* Sr4ON2 (space group Cmc21): ML-HSE06 electronic permittivity 5.24
* Na<sub>2</sub>Ni<sub>3</sub>(VO<sub>4</sub>)<sub>2</sub>(OH)<sub>2</sub> (space group C2/m): ML-HSE06 electronic permittivity 3.59
* Na<sub>2</sub>Ca<sub>3</sub>PdC<sub>6</sub>N<sub>2</sub> (space group P-3m1): ML-HSE06 electronic permittivity 4.25
* Na<sub>2</sub>MgGeO<sub>4</sub> (space group Pc): ML-r2SCAN electronic permittivity by r2SCAN 2.60
* Hf<sub>3</sub>Ni<sub>4</sub>Bi<sub>2</sub>Sb<sub>2</sub> (space group I-42m): ML-r2SCAN electronic permittivity 18.9
* Sr<sub>3</sub>Mg<sub>3</sub>V<sub>2</sub>Zn<sub>3</sub>Se<sub>14</sub> (space group Pnma): ML-HSE06 electronic permittivity 6.26
* ordered LiIn<sub>0.5</sub>Al<sub>0.5</sub>S<sub>2</sub> (space group I-4): ML-r2SCAN electronic permittivity 4.32
* YIrS<sub>3</sub> (space group R-3): ML-HSE06 electronic permittivity 8.6
* ordered Hg<sub>0.5</sub>Zn<sub>0.5</sub>S (space group Pmn2<sub>1</sub>): ML-r²SCAN and r²SCAN+rVV10 electronic permittivity 7.09
* Mg<sub>4</sub>As<sub>3</sub>Te<sub>4</sub> (space group P-1): ML-r2SCAN electronic permittivity by r2SCAN 9.0
* La<sub>4</sub>O<sub>4</sub>Se<sub>2</sub>Te (space group Amm2): ML-r2SCAN electronic permittivity 7.50
* CaSnF<sub>6</sub> (space group Fm-3m): ML-HSE06 electronic permittivity 1.86
* trigonal LaScN2 (space group P3121, trigonal): ML-r2SCAN electronic permittivity 7.12
* LaZnInSe<sub>3</sub> (space group Cmcm): ML-HSE06 electronic permittivity 7.35
* AgAlTeSe (space group Cc): ML-r²SCAN and r²SCAN+rVV10 electronic permittivity 6.92
* Sr<sub>4</sub>FeRuO<sub>8</sub> (space group Cmmm): ML-HSE06 electronic permittivity 4.80